Values estimated by a neural network:

[ML-r²SCAN] CoPdIr in P4/nmm, neutral Ir vacancy, Ir-rich: defect formation energy = 1.65 eV
[ML-r²SCAN] Zr68Pd32 glass (remark: a learned potential made the glass; the modulus is about 15% above a fully relaxed glass's): Young's modulus = 73 GPa
[ML-r²SCAN] LuScH2C in R-3m, No. 166: plasma frequency ωp = 1.76 eV
[ML-r²SCAN] B4O9Y2 in P-1, No. 2: static dielectric constant κ = 10.3
[ML-GGA-PBEsol] AlGa8(2 -1 0) surface in P-1, No. 2: γ_surf = 0.58 J/m2
[ML-r2SCAN+rVV10] W (110) coating on B-terminated MoB2 (0001) (remark: this method failed a lab check): work of separation = 5.40 J/m2
[ML-r2SCAN, quasi-harmonic to first order] AlHgIO6 in P-31c, No. 163: mean linear thermal expansion coefficient at 300 K from r2SCAN = 7.3 ppm/K
[ML-r2SCAN+D4] BaHfMgS4Zr in P63/mmc, No. 194: estimated band-gap energy = 0.00 eV
[ML-HSE06] Cs9Sn2Zn7 in P-42m, No. 111: estimated band-gap energy = 0.00 eV
[ML-r²SCAN] CeFe4P12 in Im-3: electronic contribution to the dielectric constant from r2SCAN = 21.8
[ML-r²SCAN] Zn2GeO4 in Pnma, Ge and Zn on each other's sites, charge: 0: energy cost of swapping two nearby atoms = 2.30 eV
[ML-r²SCAN] amorphous (PbO)0.8(SiO2)0.174(In2O3)0.026 (remark: a learned potential made the glass): zero-frequency dielectric constant = 17.8
[ML-r²SCAN] Mg3MnO4 in P4/mmm, No. 123, temperature: 300 K: isotopically pure lattice thermal conductivity = 20.3 W/m·K
[ML-r2SCANh] B24GaIn7P32 in P-43m, No. 215: estimated band-gap energy = 1.76 eV
[ML-r2SCAN+rVV10] rhombohedral LaCuO2 (01-12) on hexagonal Mg (10-10), lattice match 3 (remark: this method failed a lab check): work of separation = 1.06 J/m2
[ML-PBE0] F6MgZn2 in P-31m, No. 162: enthalpy of formation = -2.91 eV atom⁻¹